Estimates, from a fitted model

Key facts about Pd0.7275Ni0.2425O2
• ML-estimated band-gap energy: 0.55 eV
Datasheet — Ca2F3LiN2Zr
ML-estimated band gap ........ 2.87 eV
The ML-estimated band gap of Ba1.7Sr0.3GdInSe5 (space group Cmc2_1) is 1.9 electron volts.
Moreover, Mo0.95Be0.05 has an ML-estimated elastic constant C44 of 128 GPa.
cobalt fluorosilicate (CoSiF6) -> ML-estimated second-order elastic constant C11: 46 gigapascals
The ML-estimated bulk modulus K of Li2NiO5S is 66 GPa at ambient temperature.
The ML-estimated volume per atom of RbBaTaCu2O6 is 13.36 Å³.
The ML-estimated Debye temperature Θ_D of CeP4Ru6ScSn3 is on the order of 315 K.
Room-temperature ML-estimated static relative permittivity of ClH3Sr2: 8.9
One useful number: Cd0.9Mg0.1Te has an ML-estimated band gap of 1.1 eV.
The ML-estimated band gap energy of AuBrS has a value of 1.6 eV.
Table 1. Selected properties of Cu2CdSn0.94Ge0.06Te4. ML-estimated bandgap: 0.75 eV
The room-temperature ML-estimated bulk modulus B of BiNbO6Zn2 is 110 GPa.
Re: ML-estimated second-order elastic constant C11 of K2PbF6
It's 40.6 GPa.
Under ambient conditions, AgBa3BrS6 has an ML-estimated bandgap of 1.71 eV.
By comparison, the ML-estimated indentation hardness of Cd2Sn is 1.95 GPa.